crystal & symmetry & case & theory & remark & valence band maximum below the vacuum level [eV] \\
\hline
Ca₂NdSbO₆ & P2₁/c & (100) slab & ML-DFT-r2SCAN & 4f levels left out & 5.47 \\
CsLiIrF6 & P312 & (10-11) surface & ML-DFT-PBEsol & - & 5.66 \\